Surrogate-model predictions

Compound; Symmetry; System; Method; Remark; Result
Si2N2O; Cmc21; Al migration by the interstitial mechanism, orthorhombic, charge 0; surrogate DFT-r2SCAN; -; migration barrier 0.74 eV
rutile SnO2; P42/mnm; interstitial C next to interstitial H; ML-predicted DFT-HSE06; shallow levels aren't counted; (5+/3+) transition level above the valence band 1.3 eV
cubic indium oxide; -; substitutional Ti on the In site complexed with substitutional N on the O site (Ti_In–N_O); ML-estimated DFT-HSE06; shallow levels aren't counted; (4+/3+) transition level above the valence band 0.88 eV
beta-silicon nitride; -; substitutional Zr on the Si site complexed with substitutional Li on the Si site (Zr_Si–Li_Si); ML-predicted DFT-HSE06; -; pairing energy for EF at the VBM (isolated defects minus complex) 0.8 eV